Estimates, from a fitted model

ML-estimated heat of formation [eV/atom]:
Eu2La4Si5O18, -3.56
ZnCa2F6, -3.69
Co2HoY [Fm-3m], -0.21
Ti3Pb, -0.23
Ca0.8Ge0.2S [Fm-3m], -1.97
MoNa6P3N9, -0.71
ZnCe2, -0.20
WS1.18Cu0.82, -0.45
C2Hf3, -0.99
ErOs3, -0.15
KNdH2CS5, -0.94
MgCaH4, -0.43
CuMgSb2, -0.23
Bi2In4BHSe10, -0.44
SnLi2Br4, -1.33
Bi6Te5F24, -2.07
Li3CrFeF9, -2.96
GdSb7O19, -1.80
SnGd, -0.84
CuBr1.7Cl0.3 [C2/m], -0.52
Ag2LuKCl6 [Fm-3m], -1.75
Mn3LiH3F10, -2.59
GaSrH5, -0.27
W2Ag2Sc6S3O13, -2.69
AlCs3H6 [P21/c], -0.33
Ca3Nd5, -0.05
Ba5Te3, -1.49
CuYC2, -0.25
Cd3TeSe2, -0.65
MgSiF6, -3.67
Tb2Y, -0.07
Li2SrS2, -1.89